Estimates, from a fitted model

ML-estimated formation enthalpy [eV atom⁻¹]:
MnSnPt2 = -0.58
NdAlO4 = -3.2
Li2MgO2 (space group No. 71) = -2.5
Na0.05K0.95B5.67 = -0.16
Mo3N4 = -0.44
AlOF = -3.7
Cu2NiSnPdSe5 = -0.35
ZnB2O4 (zinc metaborate) = -2.5
GaBMo = -0.36
Al3Co = -0.40
Sc3Si = -0.62
Zr6Ga5 = -0.67
Br9Nb2Zr = -1.3
MgH2SeO5 = -1.5
Eu2Ir1.2Co0.8O7 = -2.2
HfAl1.37Au0.63 = -0.61